Properties predicted by machine learning for possibly hypothetical materials (not first-principles results)

Within ML-HSE06 with spin-orbit coupling where it matters, over all directions, Ag3Al2Zr2Sb3S13 [Pnma] is found to have a conduction-band effective mass of 0.94 m_0.

CsAlF4·2H2O [C2/c] was studied in ML-r²SCAN, where its conduction-band effective mass equals 0.48 m_0.

matlockite-type BaHBr was studied in ML-r²SCAN+rVV10, where its conduction-band effective mass equals 0.50 m_0.

Bi2SrF8 [Cmmm] was studied in ML-r²SCAN, where its conduction-band effective mass equals 0.94 m_0.